# Values estimated by a neural network for possibly hypothetical materials (not first-principles results)

formula & symmetry & case & method & remark & result \\
\hline
GaN with a Hf0.6Lu0.4O1.54N0.17 overlayer & - & - & ML-r²SCAN with hybrid band edges & a learned potential made the glass; this method failed a lab check & CBO (Hf0.6Lu0.4O1.54N0.17 relative to GaN) 1.57 eV \\
Cu3H2Mo2O10 & P-1 & (1 0 0) slab & ML-r²SCAN+rVV10 & - & E_surf 0.49 J/m^2 \\